ML estimates for possibly hypothetical materials (not simulated directly)

| Crystal | Method | Remark | Work of separation (WoS) [J/m²] |
|---|---|---|---|
| RbF (100) on LiF (100) | ML-r2SCAN+rVV10 | this method failed a lab check | 0.34 |
| La2O2S (0001) on hexagonal CdS (10-10) | ML-r2SCAN+rVV10 | this method failed a lab check | 0.62 |